Pt5S4Se (P42/m), 300 K; ML-r2SCAN+rVV10; isotopically pure lattice thermal conductivity 43 W/mK